Machine-learning estimates for possibly hypothetical materials (not first-principles results):

When C$_{10}$H$_8$F$_2$O$_7$P$_2$Sn$_3$ [P-1] is calculated with ML-r2SCAN+rVV10, the elastic shear modulus is 9 GPa. We ran ML-r2SCAN on Ca$_3$Rh$_2$Zn [R-3c] and found that its elastic shear modulus is 25 GPa. When RbGeH$_3$ [P6$_3$cm] is calculated with ML-r2SCAN+U+rVV10, the elastic shear modulus is 7 GPa. We ran ML-r2SCAN on Sr$_2$MnO$_3$ [Imm2] and found that its elastic shear modulus is 48 GPa.